Values estimated by a neural network

crystal & method & remark & result \\
\hline
Si0.125Ge0.875/Ge on Si0.875Ge0.125(001) & ML-HSE06 + SOC & this method failed a lab check & valence band offset (Si0.125Ge0.875 relative to Ge) -0.14 eV \\
junction between HgxCd1−xS (x = 0.1875) and Al0.625Ga0.375As0.4375Sb0.5625 on InP(001) & ML-HSE06 + SOC & this method failed a lab check & valence band offset (Hg0.1875Cd0.8125S relative to Al0.625Ga0.375As0.4375Sb0.5625) -1.44 eV \\
junction between GaP and GaAs on Si0.75Ge0.25(001) & ML-HSE06 + SOC & this method failed a lab check & valence band offset (GaP relative to GaAs) -0.54 eV \\
In0.5Ga0.5As/Ga0.3125Al0.6875As0.5625Sb0.4375 on In0.625Al0.375As(001) & ML-HSE06 + SOC & this method failed a lab check & valence band offset (In0.5Ga0.5As relative to Ga0.3125Al0.6875As0.5625Sb0.4375) -0.03 eV \\
AlAs0.4375Sb0.5625/In0.75Al0.25As0.5P0.5 on GaSb(001) & ML-HSE06 + SOC & this method failed a lab check & valence band offset (AlAs0.4375Sb0.5625 relative to In0.75Al0.25As0.5P0.5) 0.20 eV \\
MgSe/CdS0.5Se0.5 on InP(001) & ML-HSE06 + SOC & this method failed a lab check & valence band offset (MgSe relative to CdS0.5Se0.5) -0.61 eV \\
Ge/GaAs0.625P0.375 on AlAs(001) & ML-HSE06 + SOC & this method failed a lab check & valence band offset (Ge relative to GaAs0.625P0.375) 0.66 eV \\
junction between InAs and Al0.625Ga0.375As0.5625Sb0.4375 on InP(110) & ML-HSE06 + SOC & this method failed a lab check & valence band offset (InAs relative to Al0.625Ga0.375As0.5625Sb0.4375) 0.10 eV \\
junction between InAs and In0.5625Al0.4375As0.1875Sb0.8125 on GaSb(110) & ML-HSE06 + SOC & this method failed a lab check & valence band offset (InAs relative to In0.5625Al0.4375As0.1875Sb0.8125) -0.51 eV \\
In0.125Al0.875P/ZnS0.1875Se0.8125 on Al0.25Ga0.75P(110) & ML-HSE06 + SOC & this method failed a lab check & valence band offset (In0.125Al0.875P relative to ZnS0.1875Se0.8125) 0.05 eV \\
junction between CdxMg1−xS (x = 0.6875) and In0.25Al0.6875Ga0.0625P on GaAs(001) & ML-HSE06 + SOC & this method failed a lab check & valence band offset (Cd0.6875Mg0.3125S relative to In0.25Al0.6875Ga0.0625P) -0.99 eV \\
junction between AlAs1−xSbx (x = 0.1875) and AlAs on In0.25Ga0.75As(001) & ML-HSE06 + SOC & this method failed a lab check & valence band offset (AlAs0.8125Sb0.1875 relative to AlAs) 0.25 eV \\
junction between In0.0625Ga0.9375As0.5P0.5 and ZnSe on GaAs(001) & ML-HSE06 + SOC & this method failed a lab check & valence band offset (In0.0625Ga0.9375As0.5P0.5 relative to ZnSe) 0.73 eV \\
Ge/Al0.375Ga0.625As0.5625P0.4375 on Si0.5Ge0.5(001) & ML-HSE06 + SOC & this method failed a lab check & valence band offset (Ge relative to Al0.375Ga0.625As0.5625P0.4375) 1.07 eV \\
junction between InxGa1−xAs (x = 0.3125) and AlxGa1−xAs (x = 0.3125) on In0.25Al0.75As(110) & ML-HSE06 + SOC & this method failed a lab check & valence band offset (In0.3125Ga0.6875As relative to Al0.3125Ga0.6875As) 0.15 eV \\
junction between In0.3125Al0.4375Ga0.25N and AlxGa1−xN (x = 0.1875) on ZnO(0001) & ML-HSE06 + SOC & this method failed a lab check & valence band offset (In0.3125Al0.4375Ga0.25N relative to Al0.1875Ga0.8125N) 0.10 eV \\
junction between Si1−xGex (x = 0.09375) and Si0.40625Ge0.53125Sn0.0625 on Ge(110) & ML-HSE06 + SOC & this method failed a lab check & valence band offset (Si0.90625Ge0.09375 relative to Si0.40625Ge0.53125Sn0.0625) -0.29 eV \\
junction between In0.6875Al0.3125As0.375P0.625 and In0.0625Al0.6875Ga0.25As0.5625Sb0.4375 on GaAs(110) & ML-HSE06 + SOC & this method failed a lab check & valence band offset (In0.6875Al0.3125As0.375P0.625 relative to In0.0625Al0.6875Ga0.25As0.5625Sb0.4375) -0.59 eV \\
junction between In0.25Ga0.75As0.75Sb0.25 and Al0.75Ga0.25As0.4375Sb0.5625 on Ge(110) & ML-HSE06 + SOC & this method failed a lab check & valence band offset (In0.25Ga0.75As0.75Sb0.25 relative to Al0.75Ga0.25As0.4375Sb0.5625) 0.11 eV \\
junction between In0.125Ga0.875As0.8125Sb0.1875 and In0.875Al0.125As0.25P0.75 on GaSb(001) & ML-HSE06 + SOC & this method failed a lab check & valence band offset (In0.125Ga0.875As0.8125Sb0.1875 relative to In0.875Al0.125As0.25P0.75) 0.56 eV \\
Si0.0625Ge0.9375/Zn0.4375Mg0.5625S on ZnS(001) & ML-HSE06 + SOC & this method failed a lab check & valence band offset (Si0.0625Ge0.9375 relative to Zn0.4375Mg0.5625S) 2.54 eV \\
junction between HgxCd1−xSe (x = 0.4375) and In0.125Al0.875As0.5Sb0.5 on InAs0.8125Sb0.1875(001) & ML-HSE06 + SOC & this method failed a lab check & valence band offset (Hg0.4375Cd0.5625Se relative to In0.125Al0.875As0.5Sb0.5) -0.58 eV \\
junction between InxGa1−xAs (x = 0.5) and In0.5Al0.5As0.125P0.875 on In0.1875Al0.8125P(110) & ML-HSE06 + SOC & this method failed a lab check & valence band offset (In0.5Ga0.5As relative to In0.5Al0.5As0.125P0.875) 0.89 eV \\
junction between AlAs1−xSbx (x = 0.875) and Al0.625Ga0.375As0.1875Sb0.8125 on In0.125Al0.875Sb(001) & ML-HSE06 + SOC & this method failed a lab check & valence band offset (AlAs0.125Sb0.875 relative to Al0.625Ga0.375As0.1875Sb0.8125) -0.19 eV \\
junction between CdS and InAs on GaSb(001) & ML-HSE06 + SOC & this method failed a lab check & valence band offset (CdS relative to InAs) -1.16 eV \\
junction between Si and Al0.6875Ga0.3125As0.5625P0.4375 on GaAs(001) & ML-HSE06 + SOC & this method failed a lab check & valence band offset (Si relative to Al0.6875Ga0.3125As0.5625P0.4375) 0.38 eV \\
GaAs0.0625Sb0.9375/GaP0.75Sb0.25 on Al0.3125Ga0.6875As(001) & ML-HSE06 + SOC & this method failed a lab check & valence band offset (GaAs0.0625Sb0.9375 relative to GaP0.75Sb0.25) 0.98 eV \\
In0.5625Al0.4375P/Al0.6875Ga0.3125As0.5625P0.4375 on GaAs(001) & ML-HSE06 + SOC & this method failed a lab check & valence band offset (In0.5625Al0.4375P relative to Al0.6875Ga0.3125As0.5625P0.4375) -0.18 eV \\
junction between In0.1875Al0.125Ga0.6875P and In0.0625Al0.375Ga0.5625P on Al0.6875Ga0.3125As(110) & ML-HSE06 + SOC & this method failed a lab check & valence band offset (In0.1875Al0.125Ga0.6875P relative to In0.0625Al0.375Ga0.5625P) 0.09 eV \\
junction between In0.5Ga0.5As0.9375Sb0.0625 and In0.625Ga0.375As0.9375Sb0.0625 on GaSb(110) & ML-HSE06 + SOC & this method failed a lab check & valence band offset (In0.5Ga0.5As0.9375Sb0.0625 relative to In0.625Ga0.375As0.9375Sb0.0625) 0.03 eV \\
Si0.53125Ge0.46875/InAs0.125P0.875 on Si0.75Ge0.25(001) & ML-HSE06 + SOC & this method failed a lab check & valence band offset (Si0.53125Ge0.46875 relative to InAs0.125P0.875) 0.15 eV \\
junction between Zn0.625Mg0.375Se0.3125Te0.6875 and CdSe on InAs(001) & ML-HSE06 + SOC & this method failed a lab check & valence band offset (Zn0.625Mg0.375Se0.3125Te0.6875 relative to CdSe) 0.43 eV \\